According to ML-HSE06, O incorporated on the As sublattice in Be2Ge2As3P in C2 (remark: further charges may be stable) has an ε(-1/0) − E_v of 0.61 eV.
At the ML-HSE06, on the structure from r2SCAN level, aluminum niobate in C2/m shows an ion-clamped dielectric constant from the HSE06 hybrid functional of 3.71.
According to ML-r2SCAN+rVV10, amorphous 85.7TiO2-9.9Nb2O5-4.4PbO (mol%) (remark: a learned potential made the glass) has a ΔE_form of -3.16 eV per atom.
According to ML-r2SCAN+rVV10, amorphous B73Al27 at 2.188 g/cm³ (remark: a learned potential made the glass) has a Young modulus of 201 GPa.
At the ML-r²SCAN level, Ca2BaSb2 in P-3m1 shows a shear modulus of 18.0 GPa.
According to ML-r²SCAN, amorphous Si72Y28 oxynitride with 78% N (remark: a learned potential made the glass) has a static k value of 12.1.
At the ML model of a dielectric-dependent hybrid with spin–orbit coupling level, the β-Al0.5In0.25Ga1.25O3/β-Al0.75Ga1.25O3 heterojunction on a (−201) β-Al0.75Ga1.25O3 substrate (remark: this method failed a lab check) shows a band offset VBM(β-Al0.5In0.25Ga1.25O3) − VBM(β-Al0.75Ga1.25O3) of 0.33 eV.
At the ML-r2SCAN+rVV10 level, AuPCl4 in P2_1/c shows an average electron effective mass of 1.11 mₑ.
At the ML-RPBE level, the Pd12Si5(211) surface in P4/n shows a ΔE_H (RPBE) of -0.26 eV.
According to ML-r²SCAN, RbGeF5 in R-3 has an ε_elec from r2SCAN of 1.99.
At the ML-r2SCAN+rVV10 level, K4PCl in I4_1/amd shows a predicted VBM–CBM gap of 0.75 eV.
According to ML-r2SCAN+rVV10, a film of Au (001) on MoO3 (100) (remark: this method failed a lab check) has an ideal work of separation of 0.51 J m-2.
At the ML-r2SCAN+rVV10 level, Sn2ZnBeAs4 in I-4 shows a formation enthalpy of -0.24 eV per atom.
At the ML-r²SCAN level, Ru2Ni5Fe in Pbam shows a bulk resistivity at room temperature of 22.8 μΩ cm.
According to ML-r²SCAN, the (010) surface of NbTl8Ag6Te3Se2 in Cmcm has a vacuum work function of 3.61 eV.
At the ML-r2SCAN with HSE06 band edges level, Sc3In in contact with GaN (0001) (remark: this method failed a lab check) shows an n-type Schottky barrier height of 0.94 eV.